Estimates, from a fitted model

For each compound: ML-estimated band gap energy [electronvolts]; ML-estimated Debye temperature [kelvins]; ML-estimated formation enthalpy [eV/atom]
As3 Ca1 Hg2 P2 Yb3 = 0.43 209 -1.0
K12 S8 Se1 Sn1 Zn2 = 2.72 225 -1.3
Ba2HoInTe5 (barium holmium indium telluride) = 1.34 170 -1.5
Cs9Au2F12 (cesium gold fluoride) = 3.22 151 -2.4
Sm3B0.94Sc0.06S3O3 = 2.47 329 -2.9
Mn2 O6 Se1 (P4_2/mnm, no. 136) = 1.97 479 -1.5
As1 Ca2 F1 O4 = 5.91 450 -2.9
Cs2ZnSc2Se5 (cesium zinc scandium selenide) = 2.04 199 -1.7
Al1 Ba3 Cl1 O4 = 5.14 298 -3.2
AlZn3P3 (P63/mmc) = 1.55 384 -0.46
Hg2YGaTe5 (mercury yttrium gallium telluride) (Cmc2_1, no. 36) = 0.85 154 -0.64
Rb1.6K0.4SiSe3 = 2.64 152 -1.2
Ca2LaTaO6 (calcium lanthanum tantalum oxide) = 4.66 436 -3.5
Li8Sn0.5Si0.5O6 = 5.68 667 -2.3
K0.95Rb0.05InSnS4 = 2.47 186 -0.9
In0.12Ga0.88Sb (indium gallium antimonide) = 0.60 259 -0.20
Ba4LaNi3O12 (barium lanthanum nickel oxide) = 1.20 355 -2.2
BaEr2Se6 (barium erbium selenide) (P-31m, no. 162) = 1.40 205 -1.7
As0.84P0.16 = 0.32 241 0.01
TbZn3Br3 (terbium zinc bromide) = 2.63 211 -1.2
CsSnCl0.42Br2.58 = 1.89 138 -1.4
Ge4 In1 N7 Sr1 = 2.93 484 -0.40
Al0.47In0.53As (aluminum indium arsenide) = 1.50 296 -0.43
Cd1 Gd1 O1 Se1 = 2.26 233 -2.2
Bi0.56Y0.44VO4 (bismuth yttrium vanadium oxide) = 2.59 359 -2.5
Cd3 P8 Sn3 Yb2 = 1.10 259 -0.45
FeBi0.9Al0.1Se3O9 = 2.51 282 -1.2
CuAuS4 (copper gold sulfide) = 0.94 270 -0.12
Gd(LiS)3 = 3.47 372 -1.8
Cu1 O1 S1 Y1 = 2.99 351 -2.3
Zr0.9Sn0.1O2 (zirconium tin oxide) = 5.27 557 -3.6
N1 Nb3 O6 = 2.53 488 -2.6